## Sn<sub>3</sub>InZn<sub>2</sub>Mg<sub>16</sub> (P1)
ML-DFT-r2SCAN results
enthalpy of formation: -0.08 eV/atom

## triclinic Al$_2$B$_2$BaHMgN$_5$ (P$\bar{1}$)
ML-DFT-r2SCAN results
predicted energy band gap: 3.57 eV

## LaSb<sub>5</sub>O<sub>12</sub> (10-14) [R-3m] deposited on MoTe<sub>2</sub> (0001) [P6<sub>3</sub>/mmc]
ML-r²SCAN+rVV10 with HSE06 band edges results
valence band offset E<sub>v</sub>(LaSb<sub>5</sub>O<sub>12</sub>) − E<sub>v</sub>(MoTe<sub>2</sub>): -2.12 eV

## 2H-AlAgO<sub>2</sub>, (0001) surface
ML-r²SCAN+rVV10 results
ionization potential: 4.00 eV

## AsSiHf<sub>3</sub> (P-31c)
ML-HSE06+D3 results
enthalpy of formation: -0.95 eV/atom

## AlHf<sub>8</sub> (I4/mmm), (1 1 2) surface
ML-RPBE results
E<sub>ad</sub> of N using RPBE: -2.98 eV

## Pd<sub>2</sub>Si (11−21)/Cd (0001) interface
ML-r²SCAN+rVV10 results
remark: this method failed a lab check
interface separation energy: 1.76 J m-2

## ordered FrRb<sub>2</sub>Br<sub>2.25</sub>Cl<sub>0.75</sub> (Pm-3m)
ML-r²SCAN+rVV10 results
electron band mass: 0.37 m0

## PbAg<sub>2</sub>Te<sub>3</sub> (P-3m1), (0001) surface
ML-r²SCAN+rVV10 results
surface energy σ: 0.44 J m-2

## Cu<sub>6</sub>Pt<sub>3</sub>Ge (Cmmm)
ML-r²SCAN+rVV10 results
shear modulus G: 61 GPa

## ordered AgTe<sub>0.5</sub>Se<sub>0.5</sub>S (Cc)
ML-GW (G0W0 from r²SCAN) results
predicted energy band gap: 1.70 eV

## PdMg<sub>4</sub> (I4/m)
ML-DFT-r2SCAN results
enthalpy of formation: -0.29 eV/atom

## monolayer SnS2 on Tl(10-10)
ML-r²SCAN+rVV10 results
ideal work of separation (unrelaxed): 0.54 J m-2

## Sr2Hf7O16 (R-3)
ML-GW (G0W0 from r²SCAN) results
predicted energy band gap: 6.69 eV

## Cu<sub>4</sub>Al<sub>2</sub>Ba<sub>7</sub>Te<sub>2</sub>Se<sub>11</sub>S<sub>4</sub> (Cmc2<sub>1</sub>)
ML-r²SCAN+rVV10 results
remark: without LO-TO splitting
highest optical phonon frequency at Γ: 458 1/cm

## ZnTb<sub>5</sub>S<sub>4</sub> (I4/m), Tb/Zn site exchange, charge: 0
ML-DFT-r2SCAN results
formation energy of a close antisite pair: 4.43 eV

## CaMgSi<sub>5</sub>Bi<sub>2</sub>O<sub>15</sub> (P-1)
ML-DFT-r2SCAN results
enthalpy of formation: -2.73 eV/atom

## Ti<sub>2</sub>ScDyCaTe<sub>6</sub> (Cm)
ML-DFT-HSE06 results
remark: 4f levels left out
predicted energy band gap: 0.83 eV

## Bi3TeSe6 (P21/m), (100) surface
ML-DFT (LDA) results
work function: 4.86 eV

## W (110) [Im-3m]/AlP (100) [F-43m] interface
ML-r²SCAN+rVV10 results
remark: this method failed a lab check
work of separation per unit area: 3.40 J m-2

## ZnH<sub>2</sub> (Ibam)
ML-DFT-r2SCAN results
static k value: 7.8

## ordered Ba<sub>0.5</sub>Ca<sub>1.5</sub>SnPdO<sub>6</sub> (Pmm2)
ML-DFT-HSE06 results
ε<sub>∞</sub>: 5.44

## PbSi<sub>7</sub>P<sub>10</sub> (P6<sub>3</sub>mc)
ML-DFT-r2SCAN results
electronic part of the relative permittivity at the r²SCAN level: 12.3

## YRh/4H-SiC (0001) Schottky junction
ML-DFT-r2SCAN results
γ<sub>int</sub>: 1.28 J m-2